Formula & Theory & ρ [g/cm3] \\
\hline
amorphous Mg51Si49 oxynitride with 26% N & an ML model of a learned potential & 2.8 \\
melt-quenched amorphous Mg5Ge10Sb78Se7 (at.%) & an ML model of a learned potential & 5.7 \\
melt-quenched amorphous Si0.58Mg0.42O1.33N0.16 & an ML model of a learned potential & 2.6 \\
melt-quenched amorphous P28Se72 (at.%) & an ML model of a learned potential & 3.9 \\
melt-quenched amorphous Al0.8Sc0.2O0.83N0.45 & an ML model of a learned potential & 3.2 \\
melt-quenched amorphous Ge17Te6S77 (at.%) & an ML model of a learned potential & 2.5 \\
amorphous As oxynitride with 35% N & an ML model of a learned potential & 4.0 \\
melt-quenched amorphous Al2O3–SiO2–Sc2O3 (40.7 mol% Al2O3, 51.9 mol% SiO2, 7.4 mol% Sc2O3) & an ML model of a learned potential & 2.7 \\
melt-quenched amorphous Ge16Si24As14S46 (at.%) & an ML model of a learned potential & 2.5 \\
amorphous As24Sb14Te23Se39 & an ML model of a learned potential & 5.0 \\
amorphous Sb15As85 & an ML model of a learned potential & 5.0 \\
melt-quenched amorphous Ge22Sb24Se32S22 (at.%) & an ML model of a learned potential & 4.5 \\